# Neural-network predictions

rhombohedral AgRhBa$_{2}$ (space group R3m, #160)
functional: ML-r2SCAN meta-GGA
resistivity ρ at 300 K: 33.7 μΩ-cm

LuBe13 (space group Fm-3c)
functional: ML-PBEsol with spin–orbit coupling
resistivity ρ at 300 K: 13.0 μΩ-cm